Within ML-RPBE, the (321) surface of Ti6NbIn [Pm-3] is found to have a DFT-RPBE CO adsorption energy of -3.1 eV.
The (10-1) surface of CuSeO4 [P21/m] (from the bulk band edges) was studied in ML-r²SCAN, where its IP equals 7.7 eV.
Within ML-r²SCAN+rVV10, a-Ge0.61Zn0.39Ox (remark: a learned potential made the glass) is found to have a formation energy relative to the pure elements of -1.7 eV atom⁻¹.
a Ho2O3(100)/tetragonal GeO2(100) stack was studied in ML-r²SCAN+rVV10 (remark: this method failed a lab check), where its work per unit area to separate the interface into two free surfaces equals 1.1 J m-2.
Ba13Y13Al4 [P63/mmc] was studied in ML-r²SCAN, where its bulk modulus K equals 21 GPa.
The (110) surface of Be2GeSiAs4 [C2] (from the bulk band edges) was studied in ML-r²SCAN+rVV10, where its IP equals 5.1 eV.
Within ML-r²SCAN, quasi-harmonic to first order, NiFeGe [P-6m2] is found to have an α_V/3 at 300 K (r2SCAN) of 15 10⁻⁶/K.
Within ML-r²SCAN, an AlFe gate electrode on SiO2 (remark: a learned potential made the glass) is found to have a work of separation with slabs frozen at the interface geometry of 0.7 J m-2.
BL MgCu3Br2(OH)6 was studied in ML-r²SCAN+rVV10 (remark: this method failed a lab check), where its energy per unit area required to separate the layers equals 0.68 J m-2.
Within ML-HSE06, KRbSe (110) [F-43m] (from the bulk band edges) is found to have an IP of 4.2 eV.
Within ML-r²SCAN, Ti2V2B7Au [Amm2] is found to have a mean linear CTE at 300 K of 7 10⁻⁶/K.
Ba2SeS [R-3m] was studied in ML-r²SCAN+rVV10, where its effective mass of holes equals 1.0 mₑ.
ZrSn2Ru2Dy [P4/mmm] was studied in ML-r²SCAN, where its bulk modulus K equals 125 GPa.
Mn4Th4O11 [Pm] was studied in ML-r²SCAN+U, where its modulus of rigidity equals 59 GPa.
Within ML-r²SCAN+rVV10, PaRe2In2Sb6 [C2/m] is found to have a ΔE_f of -0.1 eV atom⁻¹.
Within ML-r²SCAN, the (010) surface of InAl3N4 [Cm] (from the bulk band edges) is found to have an IP of 5.6 eV.
One scandium and one indium atom with their lattice sites swapped in In3Sc7Mg3Ba7 [P42/mcm] (charge: 0) was studied in ML-r²SCAN, where its formation energy of a close antisite pair equals 0.6 eV.
B6PbWS3O2 [P-3m1] was studied in ML-r²SCAN and r²SCAN+rVV10, where its static relative permittivity equals 11.
amorphous Sb59Ga27Zr7Al7 oxide was studied in ML-r²SCAN+rVV10 (remark: a learned potential made the glass), where its Young's modulus of elasticity equals 103 GPa.
FeNbTi4 (201) [C2/m] was studied in ML-r²SCAN, where its work function φ equals 3.6 eV.
Ag7Se2S2 [Cm] was studied in ML-r²SCAN, where its ΔE_f equals -0.1 eV atom⁻¹.
Within ML-HSE06 with spin-orbit coupling, yttrium gallium borate (YGa3(BO3)4) [R32] is found to have a predicted energy band gap of 6.7 eV.
Within ML-r²SCAN+rVV10 with HSE06 band edges, an Al dopant on a Zn site in leiteite (zinc metaarsenite) (remark: further charges may be stable) is found to have a donor level (1+/0) above E_v of 3.7 eV.
Within ML-HSE06, SrTlSeCl [R3m] is found to have a predicted energy band gap of 3.2 eV.
Rb2Co(H2As2O7)2·2H2O (100) [P-1] (from the bulk band edges) was studied in ML-HSE06, where its IP equals 7.0 eV.
Within ML-r²SCAN, AlHg2CuS4 [I-4] is found to have a direction-averaged phonon thermal conductivity of the isotopically pure crystal at 300 K from the Boltzmann transport equation with r2SCAN of 0.8 W/m·K.
Within ML-r²SCAN, the (31-1) surface of Sr2BiCu2S5 [C2/m] is found to have a work function φ of 4.6 eV.
Within ML-r²SCAN, one carbon and one zirconium atom with their lattice sites swapped in ZrC2 [P6/mmm] (charge: 0) is found to have a formation energy of a close antisite pair of 10.6 eV.
A P dopant on a Si site in silver orthosilicate (Ag4SiO4) [P42/n] was studied in ML-r²SCAN with HSE06 band edges (remark: further charges may be stable), where its donor level (1+/0) above E_v equals 1.7 eV.
Within ML-r²SCAN, PdNiB [Fdd2] is found to have a modulus of rigidity of 65 GPa.
Interstitial H in B3AsP2 [Cmc21] was studied in an ML model of the study of a defect (r²SCAN, against HSE06's band edges) (remark: further charges may be stable), where its E_f(defect) at E_F = (E_V + E_C)/2 for the most favorable chemical potentials equals 3.1 eV.
Within ML-r²SCAN+rVV10 with HSE06 band edges, Rh2S3(100)/Mg2NF(001), coincidence cell 2 is found to have a band offset VBM(Rh2S3) − VBM(Mg2NF) of 0.9 eV.